Task: estimate the ML-r2SCAN+rVV10 result for a LuN(100)/ScAlN2(110) [wurtzite (10-10)] junction (remark: this method failed a lab check).
Answer: work of separation 1.47 J/m²

Q: What does ML-r2SCAN+rVV10 give for Pm-3m YB6(110) on Fddd TiSi2(111) (remark: this method failed a lab check)?
A: The work of separation is 2.24 J/m².